Estimates for ideal, clean interfaces

[ML-r2SCAN+rVV10] P63/mcm Zr5Si3(10-11) on I41md NbP(101): work of separation W_sep = 3.6 J/m2
[ML-r2SCAN+rVV10] PmPo(100) [Fm-3m]/Zr(0001) [P6_3/mmc]: work of separation W_sep = 2.04 J/m2
[ML-r2SCAN+rVV10] Ti2InN(0001) [P6_3/mmc]/HfMo2(110) [Fd-3m]: work of separation W_sep = 4.4 J/m2
[ML-r2SCAN+rVV10] SnO2(100) [P4_2/mnm]/BP(110) [F-43m]: work of separation W_sep = 3.92 J/m2